Ti(0001)–SrO-terminated SrTiO3(001) (cubic perovskite type) interface by ML-r2SCAN+rVV10 with HSE06 band edges -> n-type Schottky barrier 0.01 eV
Cu4AgPtGa2 (space group #65), (170) face by ML-DFT-r2SCAN -> E_surf 1.22 J m⁻²
K2Sc6Se6S3 (space group F-43m) by ML-DFT-r2SCAN -> B0 54 GPa
Nd3Bi5O12 (space group #20) by ML-r2SCAN+U -> E_form -2.23 eV per atom
Mg3BeTe4 (space group P-4m2), Te vacancy by ML-r2SCAN+rVV10 with HSE06 band edges (remark: further charges may be stable) -> trap level Et − Ev (1−/0) 2.61 eV
NdVB4 (space group #55), (111) face by ML-DFT-r2SCAN -> WF 3.49 eV
glassy Ga21Ge42Te16S21 by an ML model of a learned potential -> mass per unit volume 4.56 g/cm³
In0.0625Ga0.9375P/GaAs0.4375P0.5625 on GaP(001) by ML-HSE06 + spin-orbit coupling (remark: this method failed a lab check) -> conduction band offset ΔEc (positive if lower in In0.0625Ga0.9375P) 0.00 eV
Na5AuBr4 (space group C2/m) by ML-r2SCAN+rVV10 -> effective mass of electrons 0.66 m_e
K4Rb8Sr3Sb6Se18 (space group Cm) by ML-r2SCAN+rVV10 -> effective mass of electrons 1.00 m_e
β1-trinickel silicide, (221) face by ML-DFT-r2SCAN -> E_surf 2.38 J m⁻²
Sn(100)–Li3PO4(010) (lithiophosphate type) interface by ML-r2SCAN+rVV10 (remark: this method failed a lab check) -> work of separation W_sep 0.34 J m⁻²